Estimated by a model fitted to DFT

With ML-predicted HSE06, we obtain for the first-neighbour pair formed by W at a site normally held by Zr and a single Hf atom replacing Zr in monoclinic ZrO2 a binding energy (positive if they attract) (Hf_Zr(0) + W_Zr(0) → Hf_Zr–W_Zr(0)) of 0.02 eV.

Calculations on a Co atom at an interstitial site paired with a Cr interstitial in c-Si with surrogate HSE06 yield a binding energy evaluated at the valence band's top of -0.09 eV.